Output of a DFT surrogate for materials that may not exist (not simulated directly)

Calculations on BaIr2SnSb (P21/m) with ML-DFT-r2SCAN yield a unscreened plasma energy of free electrons of 3.46 eV. Calculations on orthorhombic La2AuSn (Amm2) with ML-DFT-r2SCAN yield a unscreened plasma energy of free electrons of 2.35 eV. Calculations on tetragonal YSc2SnN (P4/mmm) with ML-DFT-r2SCAN yield a unscreened plasma energy of free electrons of 3.90 eV. Calculations on orthorhombic YPtSi2 (Cmcm) with ML-DFT-r2SCAN yield a unscreened plasma energy of free electrons of 4.72 eV.